Estimated by a model fitted to DFT

- SnO2 (space group P42/mnm), 0 state of Te_int, rutile: ML-r2SCAN migration barrier 0.6 eV
- zinc blende SiGe, Fe interstitial complexed with a vanadium-for-Ge substitution, atomically ordered alloy: ML-hybrid DFT (HSE06) E_bind ((vanadium_Ge–Fe_i)^{+} formed from vanadium_Ge^{+} + Fe_i^{0}, > 0 is attractive) 0.49 eV
- 2H-MoS2 (space group P63/mmc), one Hf atom in place of a host Mo atom and substitutional Zn on the Mo site on neighbouring sites: ML-predicted HSE06 binding energy with the Fermi level at the conduction band's bottom -1.38 eV
- rutile (TiO2), C_Ti-Sb_Ti complex: ML-HSE06 (remark: shallow levels aren't counted) transition level above valence band (0/-2) 3.12 eV
- monoclinic Ga2O3, beryllium in place of one gallium atom next to a phosphorus atom occupying an oxygen site: surrogate HSE06 (remark: shallow levels aren't counted) transition level above valence band (+2/0) 2.5 eV
- 4H-SiC (space group P6_3mc, hexagonal), pair made of a vanadium dopant on a silicon site and a tellurium dopant on a carbon site: estimated DFT-HSE06 (remark: shallow levels aren't counted) (0/-) CTL above the VBM 2.98 eV
- monoclinic HfO2, Al on Hf's site next to P on Hf's site: estimated HSE06 (remark: shallow levels aren't counted) transition level above valence band (-2/-4) 5.24 eV
- wurtzite BeO, Sc on Be moving with a neighbouring V_Be in the -1 charge state: surrogate r2SCAN migration barrier 2.33 eV
- cubic Y2O3 (space group Ia-3), Cu_Y-Zr_Y complex: estimated HSE06 fixed-charge binding energy (q = 0) 0.54 eV
- hexagonal La2O3 (space group P-3m1), Sb at a site normally held by La with the V_O defect as its nearest neighbour: ML-predicted HSE06 complex binding energy with E_F at the conduction band's bottom 1.42 eV
- fcc Au, Cu_Au bound to a nearest-neighbour Au vacancy: surrogate r2SCAN kinetic barrier to long-range diffusion 0.6 eV
- bulk 2H-WSe2, Se on W's site next to Si on Se's site: estimated HSE06 (remark: shallow levels aren't counted) -1/-2 thermodynamic level (from VBM) 1.18 eV